Estimates from a network trained on simulations for materials that may not exist:

ML-HSE06 + SOC run on Al₀.₀₆₂₅Ga₀.₉₃₇₅As₀.₀₆₂₅Sb₀.₉₃₇₅/Ga₀.₁₈₇₅Al₀.₈₁₂₅Sb heterojunction (substrate: InP(001)) (remark: this method failed a lab check) finished: VBO (first layer relative to the second layer) = 0.30 eV
ML-HSE06 + SOC run on Al₀.₁₂₅Ga₀.₈₇₅As₀.₈₇₅P₀.₁₂₅/GaSb heterojunction (substrate: GaAs(001)) (remark: this method failed a lab check) finished: VBO (first layer relative to the second layer) = -1.24 eV